A S self-interstitial in cubic S1 Te7 Zn8 (#216) was studied in ML-HSE06 (remark: further charges may be stable), where its charge-state transition level (0/−) referenced to the VBM equals 1.34 eV. The (F_Y + Y_F) defect complex in triclinic Ba1 F11 Y3 (#2) (charge: 0) was studied in ML-r²SCAN, where its formation energy of a close antisite pair equals 6.29 eV. Within ML-r²SCAN, HoZrP2 (R-3m) is found to have an E_form of -1.70 eV per atom. monoclinic Al1 Cd1 N3 Si1 (#4) (calculated at 300 K) was studied in ML-r²SCAN, where its phonon thermal conductivity of the isotopically pure crystal equals 36 W/(m·K). the Cu3Au(111)/ML Sb2Te3 contact was studied in ML-r²SCAN+rVV10, where its unrelaxed work of separation W_sep equals 1.01 J/m2. Within ML-r²SCAN+rVV10, Ni(111)/V-terminated SrVO3(001) (remark: this method failed a lab check) is found to have a W_sep of 1.91 J/m2. Within ML-r²SCAN+rVV10, Ba3ZnTa2S9 (P-3m1) is found to have a compression modulus of 74 GPa. orthorhombic Ni2Si(101) with a cubic TiN(100) overlayer was studied in ML-r²SCAN+rVV10 (remark: this method failed a lab check), where its W_sep equals 2.28 J/m2. Si-La-B-O-N glass (cation ratio Si:La:B = 78:14:8, N/(N+O) = 0.67) was studied in ML-r²SCAN+rVV10 (remark: a learned potential made the glass), where its ΔE_form equals -1.74 eV per atom. Within ML-r²SCAN+rVV10, Sn(100) on CaF2(110) (fluorite structure) (remark: this method failed a lab check) is found to have a W_sep of 0.33 J/m2. Within ML-r²SCAN, YbMnSi (Pnma) is found to have a direction-averaged coefficient of linear thermal expansion (CLTE) at 300 K of 12.8 ppm/°C. Within ML-r²SCAN, tetragonal O1 P1 Pr1 Zn1 (#129) (temperature: 300) is found to have an average LTC at 300 K excluding isotope scattering, from r2SCAN Boltzmann transport calculations of 9.1 W/(m·K). cubic Br6 Na1 Rb2 Sc1 (#225) was studied in ML-r²SCAN+rVV10, where its m_h equals 1.62 mₑ. amorphous Si87Al13 oxynitride with 32% N was studied in ML-r²SCAN (remark: a learned potential made the glass), where its predicted electronic gap counting tail states equals 3.87 eV. Within ML-r²SCAN, the tetragonal In1 Sn2 Te4(100) surface (#122) is found to have a workfunction of 4.73 eV. Within ML-r²SCAN+rVV10 with HSE06 band edges, hexagonal WS2(0001) with an orthorhombic SrZrO3(010) overlayer is found to have a valence band offset (SrZrO3 relative to WS2) of -1.10 eV. Within ML-r²SCAN+rVV10, monoclinic Ca5 O10 Sb1 Ta1 (#5) is found to have an E_form of -3.06 eV per atom. Fe–Ti–H glass (55 at.% Fe, 35 at.% Ti and 10 at.% H, 2.957 g/cm3) was studied in ML-r²SCAN (remark: a learned potential made the glass), where its dielectric constant κ (static) equals 15.5. Within ML-r²SCAN+rVV10, monoclinic Ag1 Cl8 Na2 Re1 (#10) is found to have a m_h of 1.83 mₑ. triclinic La1 Na2 Np1 O6 (#2) was studied in ML-r²SCAN (remark: without LO-TO splitting), where its highest Γ-point phonon frequency equals 751 cm^-1. β-Al0.75Ga1.25O3/β-Al1.25Ga0.75O3 on β-Al0.25Ga1.75O3(010) was studied in an ML model of a dielectric-dependent hybrid+SOC (remark: this method failed a lab check), where its valence band offset (β-Al0.75Ga1.25O3 relative to β-Al1.25Ga0.75O3) equals 0.09 eV. Within ML-r²SCAN with HSE06 band edges, Pt substituting for Mg in orthorhombic Mg1 S2 Zn1 (#26) (remark: further charges may be stable) is found to have a charge-state transition level (0/−) referenced to the VBM of 2.34 eV. Within ML-r²SCAN+rVV10 on a learned potential's paths, interstitial Se diffusion in hexagonal magnesium selenide (#186) (path: the easiest) is found to have a migration barrier E_m of 0.43 eV. the Ti3AlC2–Cd2SeTe(001) interface was studied in ML-r²SCAN with HSE06 band edges (remark: this method failed a lab check), where its n-type SBH equals -0.11 eV.